{"compound": "single-layer WSi2N4 supported on iridium ditelluride", "method": "ML-r²SCAN+rVV10", "unrelaxed work of separation [J/m²]": 0.29}
{"compound": "single-layer tungsten disulfide supported on rhodium ditelluride", "method": "ML-r²SCAN+rVV10", "unrelaxed work of separation [J/m²]": 0.30}
{"compound": "single-layer WSSe (S side down) supported on magnesium(0001)", "method": "ML-r²SCAN+rVV10", "unrelaxed work of separation [J/m²]": 0.53}
{"compound": "single-layer tin selenide supported on rhodium(111)", "method": "ML-r²SCAN+rVV10", "unrelaxed work of separation [J/m²]": 2.00}
{"compound": "single-layer hafnium disulfide supported on chromium(100)", "method": "ML-r²SCAN+rVV10", "unrelaxed work of separation [J/m²]": 3.32}
{"compound": "single-layer molybdenum disulfide supported on antimony(0001)", "method": "ML-r²SCAN+rVV10", "unrelaxed work of separation [J/m²]": 0.26}
{"compound": "single-layer arsenene supported on silver(111)", "method": "ML-r²SCAN+rVV10", "unrelaxed work of separation [J/m²]": 0.83}
{"compound": "monolayer WSSe (Se side down) on Al(110)", "method": "ML-r²SCAN+rVV10", "unrelaxed work of separation [J/m²]": 0.48}